Estimates for ideal, clean interfaces

P63/mmc Tm(0001) on P213 RhSi(110) | estimated r²SCAN+rVV10 | interfacial work of separation 3.72 J m⁻²
cubic BeS (110) with a cubic Y2Ti2O7 (110) overlayer | estimated r²SCAN+rVV10 | interfacial work of separation 0.96 J m⁻²